According to an ML model of a learned potential, Al–Zn–O–N glass (30.1 at.% Al, 17 at.% Zn, 34.4 at.% O and 18.5 at.% N) has a mass density (ρ) of 3.40 g cm⁻³.
At the ML model of a learned potential level, Y–Sr–Mg–O–N glass (28.1 at.% Y, 10.9 at.% Sr, 8.6 at.% Mg, 34.1 at.% O and 18.4 at.% N) shows a mass density (ρ) of 4.46 g cm⁻³.
According to an ML model of a learned potential, Ge–Sr–O glass (27.8 at.% Ge, 8.3 at.% Sr and 63.9 at.% O) has a mass density (ρ) of 3.74 g cm⁻³.
According to an ML model of a learned potential, GeSbTeSe glass (atomic ratio Ge:Sb:Te:Se = 27:26:37:10) has a mass density (ρ) of 5.60 g cm⁻³.
According to an ML model of a learned potential, Si–Ti–Mg–La–O glass (29.5 at.% Si, 2 at.% Ti, 1.4 at.% Mg, 1 at.% La and 66 at.% O) has a mass density (ρ) of 2.32 g cm⁻³.
According to an ML model of a learned potential, SbTeSe glass (atomic ratio Sb:Te:Se = 27:15:58) has a mass density (ρ) of 5.22 g cm⁻³.
According to an ML model of a learned potential, Si–Sc–Al–O glass (18.5 at.% Si, 15.2 at.% Sc, 2.5 at.% Al and 63.7 at.% O) has a mass density (ρ) of 2.86 g cm⁻³.
At the ML model of a learned potential level, amorphous Sr53Ta26Si21 oxynitride with 37% N shows a mass density (ρ) of 5.09 g cm⁻³.